formula	space group	case	functional	remark	result
MgTi on amorphous SiO2	-	-	ML-DFT-r2SCAN	a learned potential made the glass	unrelaxed W_ad 1.36 J m⁻²
Pnma Sr3SiO(100) on P6322 BaAl2O4(10-10)	-	-	ML-r²SCAN+rVV10 with HSE06 band edges	-	VBO (Sr₃SiO relative to BaAl₂O₄) 4.85 eV
HfZr₄C	No. 194	(20-23) facet	ML-DFT-r2SCAN	-	specific surface energy 1.91 J m⁻²
CsLuCdTe3	Cmcm	(021) surface, from the bulk band edges	ML-r²SCAN+rVV10	-	E_vac − E_VBM 4.43 eV
Sr₂CaAl₂P₄	No. 12	Ti incorporated on the Al sublattice	ML-DFT-HSE06	further charges may be stable	(0/-1) CTL above the VBM 1.16 eV
MgAl₅	No. 44	-	ML-DFT-r2SCAN	-	predicted energy gap 0.00 eV
RhPd₃Bi₈	No. 148	(10-11) facet	ML-r²SCAN+rVV10	-	work function φ 4.30 eV
RaBiO₃	No. 146	-	ML-DFT-r2SCAN	-	static relative permittivity 25.7
a-P-Nb-Y-O (cation ratio P:Nb:Y = 37:34:29)	-	-	ML-DFT-r2SCAN	a learned potential made the glass	static relative permittivity ε_r 12.9
Cu₈Ga₇VO₁₆	No. 12	Cu monovacancy	ML-r²SCAN+rVV10 with HSE06 band edges	further charges may be stable	(+1/0) CTL above the VBM 0.09 eV
FrAuI₂Cl	No. 139	(105) facet	ML-r²SCAN+rVV10	-	specific surface energy 0.23 J m⁻²
Sr₉MgHg₂Se₁₂	No. 1	-	ML-r²SCAN0	-	static relative permittivity 13.6
Ta₃WNi₂	No. 42	-	ML-DFT-r2SCAN	-	modulus of rigidity (G) 104 GPa
RbSe	I4/mcm	-	ML-r²SCAN+rVV10	-	ΔH_f -1.09 eV atom⁻¹
Sc₂Ag₅Sb₃As₅O₃₀	No. 30	-	ML-DFT-HSE06	-	predicted energy gap 0.95 eV
Sn₂SbO₄	No. 84	-	ML-DFT-HSE06	-	predicted energy gap 1.34 eV
Hf₃Rh₅ on silicon(111), with Ca segregated at the interface	-	-	ML-r²SCAN with HSE06 band edges	this method failed a lab check	n-type barrier height 0.53 eV
Hf₂Zr₅In₂CuC₃	No. 43	-	ML-DFT-r2SCAN	-	plasma frequency 2.47 eV
Tl₃CeSb₂Se₆	No. 12	-	ML-r²SCAN+rVV10	-	predicted energy gap 0.23 eV
amorphous Zn64Al23Ti13 oxynitride with 32% N	-	-	ML-r²SCAN with HSE06's shift	a learned potential made the glass; this method failed a lab check	predicted optical band gap (Tauc) 2.95 eV
Y₁₉PdSe₂₁	No. 12	(132) facet	ML-r²SCAN+rVV10	-	specific surface energy 0.74 J m⁻²
La₂ScCo₂	No. 127	-	ML-DFT-r2SCAN	-	ΔH_f 0.05 eV atom⁻¹
Sr₂SnS₄(010) covered by molybdenum disilicide (001)	-	-	ML-r²SCAN+rVV10 with HSE06 band edges	this method failed a lab check	n-type barrier height 1.39 eV
AgTlAl₂Te₄	No. 121	-	ML-r²SCAN+rVV10	-	hole mass 0.55 m_e
Ni(111) on B-ended HfB2(0001) (aluminium diboride structure)	-	-	ML-r²SCAN+rVV10	this method failed a lab check	work of separation 5.15 J m⁻²
Pm-3m NiAl(110) on I4/mmm Pr2O2Te(103)	-	-	ML-r²SCAN+rVV10 with HSE06 band edges	this method failed a lab check; 4f levels left out	n-type barrier height 1.16 eV
amorphous Bi45La43Si12 oxide	-	-	an ML model of a learned potential	-	volumetric mass density 5.68 g/cc
a-Si₂₆.₈Y₁₂.₆O₃₇N₂₃.₆	-	-	ML-r²SCAN+rVV10	a learned potential made the glass	volumetric mass density 3.64 g/cc
MgSn2O3	Pnma	interstitial O, in the growth that favours it most	ML-r²SCAN with HSE06 band edges	further charges may be stable	energy of defect formation with the Fermi level at the gap centre 1.19 eV
magnesium on O-terminated diamond(001)	-	-	ML-DFT-r2SCAN	-	specific interface energy γ_i -5.46 J m⁻²
a-Si₃₄.₂La₁.₁O₅₄.₄N₁₀.₄	-	-	ML-DFT-r2SCAN	a learned potential made the glass	energy of formation -2.57 eV atom⁻¹
Sc2GeTe4	C2/m	-	ML-r²SCAN+rVV10	-	κ_L (avg., isotopically pure, 300 K, r2SCAN-BTE) 1.16 W/mK